Values estimated by a neural network (not first-principles results)

According to ML-DFT (r2SCAN), YMgSi2 in P4/mmm has an average volume per atom of 19.5 Å3/atom. At the ML-DFT (PBEsol) level, CaPdPtIn5 in Imm2 shows an average volume per atom of 22.1 Å3/atom. At the ML-DFT (r2SCAN) level, Nb3Rh4Sb4 in P-43m shows an average volume per atom of 20.7 Å3/atom. At the ML-DFT (r2SCAN) level, Y5Ga4FePd3RuC2 in Cm shows an average volume per atom of 17.9 Å3/atom.